Estimated by a model fitted to DFT

Formula & Symmetry & Case & Functional & Remark & Transition level above valence band (+1/0) [eV] \\
\hline
m-HfO$_{2}$ & - & Be$_{Hf}$-In$_{Hf}$ associate & ML-estimated HSE06 hybrid DFT & shallow levels aren't counted & 0.64 \\
4H-SiC & P6$_{3}$mc & Fe at the C position neighboring vanadium at the Si position & ML-HSE06 hybrid DFT & shallow levels aren't counted & 1.5 \\